crystal	symmetry	theory	r2SCAN band gap with spin-orbit coupling [eV]
ZrBa2Se4	No. 11	ML-r2SCAN + spin-orbit coupling	2.4
ordered Cs0.5Rb0.5CdSb	No. 164	ML-r2SCAN + spin-orbit coupling	0.4